ML estimates for real and hypothetical materials (not calculations):

Task: estimate the ML-PBEsol result for V10Rh4Al5 in P4/mbm, tetragonal.
Answer: phonon-limited resistivity at 300 K 118 μΩ cm

Task: estimate the ML-r2SCAN result for ordered Ba0.5Ca0.5CoNi in Pm, monoclinic.
Answer: phonon-limited resistivity at 300 K 39 μΩ cm

Q: What does ML-r2SCAN give for P3WN4 in Fmm2, orthorhombic?
A: The phonon-limited resistivity at 300 K is 42 μΩ cm.

Task: estimate the ML-PBEsol result for Mo2Zr5 in R-3m, rhombohedral.
Answer: phonon-limited resistivity at 300 K 69 μΩ cm

Task: estimate the ML-PBEsol result for CrAl4 in I4/m.
Answer: phonon-limited resistivity at 300 K 28 μΩ cm

Q: What does ML-PBEsol+SOC give for GaPt2MgCa in I-4m2, tetragonal?
A: The phonon-limited resistivity at 300 K is 14 μΩ cm.

Q: What does ML-PBEsol give for Mg2Er3YGe4 in P-4m2, tetragonal?
A: The phonon-limited resistivity at 300 K is 51 μΩ cm.

Q: What does ML-r2SCAN give for CoMgSb in F-43m, cubic?
A: The phonon-limited resistivity at 300 K is 23 μΩ cm.

Q: What does ML-r2SCAN give for BeV3SiNi4P in Cm?
A: The phonon-limited resistivity at 300 K is 111 μΩ cm.

Q: What does ML-r2SCAN give for Zr4MgN5 in I4/m, tetragonal?
A: The phonon-limited resistivity at 300 K is 20 μΩ cm.

Q: What does ML-r2SCAN give for Co2PmSi2 in P-3m1, trigonal?
A: The phonon-limited resistivity at 300 K is 17 μΩ cm.

Task: estimate the ML-r2SCAN result for In3ZnCa2 in Pmm2, orthorhombic.
Answer: phonon-limited resistivity at 300 K 22 μΩ cm

Q: What does ML-r2SCAN give for GaFe3Si2 in P2_12_12_1, orthorhombic?
A: The phonon-limited resistivity at 300 K is 80 μΩ cm.

Task: estimate the ML-r2SCAN result for Mg5In2Si9Sn5 in Cm.
Answer: phonon-limited resistivity at 300 K 66 μΩ cm

Q: What does ML-r2SCAN give for Al17Hf2 in R-3m, rhombohedral?
A: The phonon-limited resistivity at 300 K is 22 μΩ cm.

Q: What does ML-r2SCAN give for Nb2LaB6 in I4/m, tetragonal?
A: The phonon-limited resistivity at 300 K is 19 μΩ cm.